Surrogate-model predictions

Within estimated r2SCAN+rVV10, Ti2GaN(0001) on a TiAl(001) substrate is found to have a work of separation W_sep of 4.47 J/m^2.

the Pt3Sn(111)/TaN-terminated TaN(11−21) (ε-TaN type) interface was studied in estimated r2SCAN+rVV10 (remark: this method has passed no lab check, and failed one on pairs that react), where its work of separation W_sep equals 2.97 J/m^2.

P63/mmc Er(10-10) on Pnma HfSi(001) was studied in estimated r2SCAN+rVV10, where its work of separation W_sep equals 2.73 J/m^2.

NbB2(0001) on a rhombohedral Al2O3(0001) substrate was studied in estimated r2SCAN+rVV10 (remark: this method failed a lab check: work of separation), where its work of separation W_sep equals 1.71 J/m^2.

Within estimated r2SCAN+rVV10, the Au(111)/orthorhombic perovskite-type LaInO3(001) interface (remark: this method failed a lab check: a work of adhesion's change between two substrates) is found to have a work of separation W_sep of 0.92 J/m^2.

NbRu(111) on a CuAu3(110) substrate was studied in estimated r2SCAN+rVV10, where its work of separation W_sep equals 3.94 J/m^2.

TiO2(110) (P42/mnm) on a TlBiS2(0001) substrate was studied in estimated r2SCAN+rVV10, where its work of separation W_sep equals 0.26 J/m^2.

Within estimated r2SCAN+rVV10, YPt3(100) on a CrB(111) substrate is found to have a work of separation W_sep of 4.1 J/m^2.

rhombohedral Al2O3(0001) on a SrZn2As2(0001) substrate was studied in estimated r2SCAN+rVV10, where its work of separation W_sep equals 0.97 J/m^2.

AlInP2(100) [zincblende (110)] on a Li2CN2(101) substrate was studied in estimated r2SCAN+rVV10, where its work of separation W_sep equals 0.5 J/m^2.

Within estimated r2SCAN+rVV10, Pm-3m YMg(110) on I4/m Nb5Se4(110) is found to have a work of separation W_sep of 1.81 J/m^2.

Within estimated r2SCAN+rVV10, V(100) on a Dy2O2Te(101) substrate (remark: this method failed a lab check: work of separation) is found to have a work of separation W_sep of 1.96 J/m^2.

Within estimated r2SCAN+rVV10, Hf(0001) on a CuAu(101) substrate is found to have a work of separation W_sep of 3.91 J/m^2.

Within estimated r2SCAN+rVV10, ThN(111) on a Ca2AsI(10-14) substrate (remark: this method failed a lab check: work of separation) is found to have a work of separation W_sep of 0.96 J/m^2.

the Au(001)/rock salt-type VC(110) interface was studied in estimated r2SCAN+rVV10 (remark: this method has passed no lab check, and failed one on pairs that react), where its work of separation W_sep equals 2.85 J/m^2.

Within estimated r2SCAN+rVV10, Pnma NiGe(001) on Fm-3m Au(110) is found to have a work of separation W_sep of 2.19 J/m^2.